Within ML-r²SCAN, cobalt beryllium oxide (Co₃BeO₄) in #121 (absolute temperature 300 K) is found to have a κph of 32.9 W/(m K).

LiScGeO₄ in #35 (absolute temperature 300 K) was studied in ML-r²SCAN, where its κph equals 9.5 W/(m K).

Within ML-r²SCAN, Sm₃WO₆(IrO₃) in #173 (absolute temperature 300 K) is found to have a κph of 3.26 W/(m K).

Ga₅As₃S₃ in #25 (absolute temperature 300 K) was studied in ML-r²SCAN+rVV10, where its κph equals 13.1 W/(m K).

Within ML-r²SCAN+rVV10, GeOS in #14 (absolute temperature 300 K) is found to have a κph of 3.28 W/(m K).

Within ML-r²SCAN, RaZnPF in P4/nmm (at 300 K) is found to have a κph of 4.4 W/(m K).

Ba₁₆MoTe₇O₄₀ in #2 (absolute temperature 300 K) was studied in ML-r²SCAN, where its κph equals 0.93 W/(m K).

Within ML-r²SCAN, silver indium scandium selenide (Ag₂InScSe₄) in #82 (absolute temperature 300 K) is found to have a κph of 0.44 W/(m K).

Within ML-r²SCAN, sodium tin tungsten oxide (Na₂SnWO₆) in #14 (absolute temperature 300 K) is found to have a κph of 5.4 W/(m K).

Within ML-r²SCAN, ScBO3 in R-3c (at 300 K) is found to have a κph of 17.9 W/(m K).

Within ML-r²SCAN+rVV10, HgAsP₂ in #8 (absolute temperature 300 K) is found to have a κph of 2.67 W/(m K).

Within ML-r²SCAN+U, RbGdTe₂O₈ in #15 (absolute temperature 300 K) is found to have a κph of 2.59 W/(m K).

Within ML-r²SCAN, Au₂HgSiS₄ in #121 (absolute temperature 300 K) is found to have a κph of 0.52 W/(m K).

Li₄Al₃Ge₃O₁₂Cl sodalite (absolute temperature 300 K) was studied in ML-r²SCAN, where its κph equals 8.3 W/(m K).

Within ML-r²SCAN+U, strontium scandium iron oxide (Sr₂ScFe₃O₈) in #15 (absolute temperature 300 K) is found to have a κph of 3.19 W/(m K).

BaLa₄Cu₄CrO₁₃ in #83 (absolute temperature 300 K) was studied in ML-r²SCAN+U, where its κph equals 2.43 W/(m K).

Within ML-r²SCAN, ordered Mg₀.₈Hg₀.₂S in #156 (absolute temperature 300 K) is found to have a κph of 6.1 W/(m K).

Within ML-r²SCAN+rVV10, Ga₃SbAs₂ in #23 (absolute temperature 300 K) is found to have a κph of 20.6 W/(m K).

SrTi2FeCu2O8 in C2 (at 300 K) was studied in ML-r²SCAN+U, where its κph equals 2.39 W/(m K).

Within ML-r²SCAN+rVV10, Fr₃MnAgAu₂S₄ in #65 (absolute temperature 300 K) is found to have a κph of 0.67 W/(m K).

Within ML-r²SCAN+U, copper tungsten oxide (Cu₃WO₆) in #146 (absolute temperature 300 K) is found to have a κph of 2.53 W/(m K).

ErCu₃O₂(SeO₃)₂Br in #59 (absolute temperature 300 K) was studied in ML-r²SCAN, where its κph equals 1.29 W/(m K).

Within ML-r²SCAN, cesium copper fluoride (CsCuF₃) in #221 (absolute temperature 300 K) is found to have a κph of 2.73 W/(m K).

Ac₂Mn₃S₃O₁₆ in #26 (absolute temperature 300 K) was studied in ML-r²SCAN+U, where its κph equals 1.23 W/(m K).